formula  symmetry  system  functional  remark  result
Mo₂V₇  C2/m  -  ML-r²SCAN  -  bulk modulus 193 GPa
a-Ga₄₄Te₅₆ (at.%)  -  -  ML-HSE  a learned potential made the glass  predicted gap without tail states 1.79 eV
In₂BaO₄  P2₁/m  point defect Mg_{In}  ML-r²SCAN with HSE06 band edges  further charges may be stable  transition level above valence band (+1/0) 0.60 eV
Ga₇S₁₀  R32  point defect Br_{S}, in the growth that favours it most  ML-r²SCAN+rVV10 with HSE06 band edges  further charges may be stable  formation energy with Fermi level in mid gap 0.81 eV